## B6 Pb1 Se8 W1 (#216), (111) facet, from the bulk band edges
ML-r2SCAN results
E$_{vac}$ − E$_{VBM}$: 5.1 eV

## amorphous SiO$_2$/HfO$_2$ stack with an oxide layer whose cations are 50% actinium and 50% molybdenum
ML-r2SCAN results
remark: a learned potential made the glass; this method failed a lab check; the HfO2 is largely crystalline
threshold voltage shift: -0.46 V

## amorphous Si17Te83
ML-r²SCAN+D3 results
remark: a learned potential made the glass
estimated band gap E$_g$ excluding band-tail states: 1.1 eV

## In$_{0.375}$Ga$_{0.625}$As$_{0.3125}$P$_{0.6875}$/Al$_{0.3125}$Ga$_{0.6875}$As$_{0.8125}$P$_{0.1875}$ heterostructure, pseudomorphic on GaAs(001)
ML-HSE06 + spin-orbit coupling results
remark: this method failed a lab check
conduction band offset (second layer relative to the first layer): 0.3 eV

## TaVGeC (P-3m1), (10-12) surface
ML-r2SCAN results
surface energy γ: 2.1 J m-2

## barium iridium nitride (Ba$_6$IrN) (#12)
ML-r2SCAN results
electrical resistivity at 300 K: 85 μΩ-cm

## As2 O4 Sr1 (#62), (100) facet
ML-r²SCAN+rVV10 results
surface energy γ: 0.3 J m-2

## pirquitasite (Ag$_2$ZnSnS$_4$) (#82), $\mathrm{Cl_{S}}$
ML-r²SCAN with HSE06 band edges results
remark: further charges may be stable
(0/-) thermodynamic transition level above the valence band edge: 1.5 eV